Estimates for ideal, clean interfaces

Within ML-estimated r2SCAN+rVV10, Im-3m Cr(100) on P6/mmm ThNi2(10-11) is found to have a W<sub>sep</sub> of 2.98 J m⁻².
R-3m Ba3Nb2O8(0001) on R-3c CaCO3(0001) was studied in ML-estimated r2SCAN+rVV10, where its W<sub>sep</sub> equals 0.4 J m⁻².
the Ti<sub>5</sub>Si<sub>3</sub>(10-10) (P6<sub>3</sub>/mcm)/Ta<sub>3</sub>Al<sub>2</sub>C(100) (P4<sub>1</sub>32) interface was studied in ML-estimated r2SCAN+rVV10, where its W<sub>sep</sub> equals 4.1 J m⁻².
Within ML-estimated r2SCAN+rVV10, the SrAgP(10-14) (P6<sub>3</sub>/mmc)/SnSe(100) (Pnma) interface is found to have a W<sub>sep</sub> of 0.73 J m⁻².
Within ML-estimated r2SCAN+rVV10, the MoSi<sub>2</sub>(101) (I4/mmm)/As<sub>2</sub>S<sub>3</sub>(010) (P2<sub>1</sub>/c) interface (remark: this method failed a lab check: work of separation) is found to have a W<sub>sep</sub> of 1.27 J m⁻².
Within ML-estimated r2SCAN+rVV10, Fd-3m LiGa(111) on Cmcm HfGe2(001) is found to have a W<sub>sep</sub> of 1.2 J m⁻².
the Pd<sub>2</sub>Si(11-21) (P-62m)/BaGeO<sub>3</sub>(001) (P2<sub>1</sub>2<sub>1</sub>2<sub>1</sub>) interface was studied in ML-estimated r2SCAN+rVV10 (remark: this method failed a lab check: work of separation), where its W<sub>sep</sub> equals 1.05 J m⁻².
Within ML-estimated r2SCAN+rVV10, the Pt<sub>5</sub>Se<sub>4</sub>(001) (P2<sub>1</sub>/c)/MoGe<sub>2</sub>(001) (Pnma) interface is found to have a W<sub>sep</sub> of 2.05 J m⁻².